Estimates, from a fitted model

ML-estimated thermal conductivity [W/(m K)]:
RbCrO2 is 3.66
TiBiOs (F-43m) is 8.0
Cu3NbS3.7Se0.3 is 3.19
Ba0.1Sr0.9SnO3 is 3.52
CoSbO is 6.3
Zr2SbBiSe2O5 is 1.51
Ag2MoO2F4 is 0.60
K9LiIn3Cl19 is 0.81
rhombohedral ScSnTe3 (R-3) is 1.12
Zr3Ni4Bi4 is 3.61
P2S is 8.1
orthorhombic Cs2CoSe2 (Ibam) is 0.85
NbOsSb is 11.6
SrS3 is 1.80
RbNb3PdCl9 is 1.15
Gd2.97Pb0.03Fe5O12 is 4.43
GaH3 is 6.0
TmAg7P2S10 is 0.311
BaSrYS3Cl is 1.47
CsAg3.5Li1.5Te3 is 0.321
Bi3AsSe3 is 0.57
Cd0.96Mg0.04CO3 is 3.29
Ga0.1P0.22S0.78Zn0.9 is 5.1
Mn0.08Ti0.92CoSb is 13.9